Estimated by a model fitted to DFT

surrogate HSE06 gives the C_O substitutional defect next to W occupying one Hf site in HfO2 (space group Pca21) a stabilization energy of the pair in C_O(-1) + W_Hf(+1) → C_O–W_Hf(0) of 2.78 eV.